Estimated by a model fitted to DFT

Calculations on a LaAsTe (001) (Pnma)/Si$_{3}$Ge (112) (P$\bar{4}$m2) [diamond structure (110)] stack with ML-estimated r²SCAN+rVV10 yield a work per unit area to separate the interface into two free surfaces of 1.22 J m-2. With ML-estimated r²SCAN+rVV10, we obtain for an YMg (100) (Pm$\bar{3}$m)/Cr$_{3}$C$_{2}$ (100) (Pnma) stack a work per unit area to separate the interface into two free surfaces of 3.66 J m-2. With ML-estimated r²SCAN+rVV10, we obtain for a ZrC (100) (Fm$\bar{3}$m)/Zr$_{9}$S$_{2}$ (001) (I4$_{1}$/amd) stack a work per unit area to separate the interface into two free surfaces of 2.76 J m-2. With ML-estimated r²SCAN+rVV10, we obtain for an Ag (111) (Fm$\bar{3}$m)/Mg$_{2}$Ge (111) (Fm$\bar{3}$m) stack (remark: this method failed a lab check: work of separation) a work per unit area to separate the interface into two free surfaces of 1.24 J m-2. Calculations on a LuNiSb (110) (F$\bar{4}$3m)/NaI (100) (Fm$\bar{3}$m) stack with ML-estimated r²SCAN+rVV10 yield a work per unit area to separate the interface into two free surfaces of 0.5 J m-2. With ML-estimated r²SCAN+rVV10, we obtain for a V$_{6}$Si$_{5}$ (110) (Ibam)/ZrSi$_{2}$ (001) (Cmcm) stack a work per unit area to separate the interface into two free surfaces of 2.8 J m-2. With ML-estimated r²SCAN+rVV10, we obtain for a Ti$_{3}$Al (10$\bar{1}$0) (P6$_{3}$/mmc)/Cu$_{2}$SnTe$_{3}$ (121) (Imm2) stack a work per unit area to separate the interface into two free surfaces of 2.76 J m-2. With ML-estimated r²SCAN+rVV10, we obtain for P-3m1 Sc2C(10-10) on Im-3m Li(110) a work per unit area to separate the interface into two free surfaces of 1.45 J m-2. Calculations on a PaAs (100) (Fm$\bar{3}$m)/Al$_{2}$O$_{3}$ (100) (C2/m) stack with ML-estimated r²SCAN+rVV10 (remark: this method failed a lab check: work of separation) yield a work per unit area to separate the interface into two free surfaces of 0.62 J m-2. With ML-estimated r²SCAN+rVV10, we obtain for a Ti$_{3}$Al (10$\bar{1}$0) (P6$_{3}$/mmc)/ScRh$_{3}$ (111) (Pm$\bar{3}$m) stack a work per unit area to separate the interface into two free surfaces of 5.09 J m-2. Calculations on a Dy (0001) (P6$_{3}$/mmc)/GeO$_{2}$ (10$\bar{1}$0) (P3$_{1}$21) stack with ML-estimated r²SCAN+rVV10 (remark: this method failed a lab check: work of separation) yield a work per unit area to separate the interface into two free surfaces of 4.32 J m-2. Calculations on Pm-3m ScRh3(110) on F-43m CuBr(100) with ML-estimated r²SCAN+rVV10 (remark: this method failed a lab check: work of separation) yield a work per unit area to separate the interface into two free surfaces of 1.74 J m-2. With ML-estimated r²SCAN+rVV10, we obtain for a Co$_{2}$Al$_{9}$ (001) (P2$_{1}$/c)/RuAl (110) (Pm$\bar{3}$m) stack a work per unit area to separate the interface into two free surfaces of 4.25 J m-2. With ML-estimated r²SCAN+rVV10, we obtain for a Co$_{2}$MnGa (110) (Fm$\bar{3}$m)/HfRu (111) (Pm$\bar{3}$m) stack a work per unit area to separate the interface into two free surfaces of 4.36 J m-2. With ML-estimated r²SCAN+rVV10, we obtain for a SrZrN$_{2}$ (10$\bar{1}$4) (R$\bar{3}$m)/ZnAl$_{2}$S$_{4}$ (110) (Fd$\bar{3}$m) stack a work per unit area to separate the interface into two free surfaces of 0.91 J m-2. With ML-estimated r²SCAN+rVV10, we obtain for a BiTaO$_{4}$ (010) (Pnna)/RbDyS$_{2}$ (10$\bar{1}$4) (R$\bar{3}$m) stack a work per unit area to separate the interface into two free surfaces of 0.57 J m-2. Calculations on Ni (001)/TiSi$_{2}$ (010) (C54 type) with ML-estimated r²SCAN+rVV10 (remark: this method has passed no lab check, and failed one on pairs that react) yield a reversible work per unit area to separate the interface into two free surfaces of 4.87 J m-2. Calculations on a SrPd$_{5}$ (0001) (P6/mmm)/Dy (10$\bar{1}$0) (P6$_{3}$/mmc) stack with ML-estimated r²SCAN+rVV10 yield a work per unit area to separate the interface into two free surfaces of 4.02 J m-2. With ML-estimated r²SCAN+rVV10, we obtain for a Ru (10$\bar{1}$1) (P6$_{3}$/mmc)/LiO (0001) (P6$_{3}$/mmc) stack (remark: this method failed a lab check: work of separation) a work per unit area to separate the interface into two free surfaces of 0.97 J m-2. With ML-estimated r²SCAN+rVV10, we obtain for a Ni$_{2}$In$_{3}$ (10$\bar{1}$0) (P$\bar{3}$m1)/Co (100) (Fm$\bar{3}$m) stack a work per unit area to separate the interface into two free surfaces of 2.88 J m-2. With ML-estimated r²SCAN+rVV10, we obtain for a RbMnF$_{3}$ (100) (Pm$\bar{3}$m)/LaOF (100) (P4/nmm) stack a work per unit area to separate the interface into two free surfaces of 1.02 J m-2. With ML-estimated r²SCAN+rVV10, we obtain for a RhSi (110) (P2$_{1}$3)/CaO (100) (Fm$\bar{3}$m) stack (remark: this method failed a lab check: work of separation) a work per unit area to separate the interface into two free surfaces of 1.2 J m-2. Calculations on a Tb (0001) (P6$_{3}$/mmc)/HfB$_{12}$ (100) (Fm$\bar{3}$m) stack with ML-estimated r²SCAN+rVV10 yield a work per unit area to separate the interface into two free surfaces of 4.39 J m-2. With ML-estimated r²SCAN+rVV10, we obtain for an YGe$_{3}$ (001) (Cmcm)/SrMg (111) (Pm$\bar{3}$m) stack a work per unit area to separate the interface into two free surfaces of 1.74 J m-2.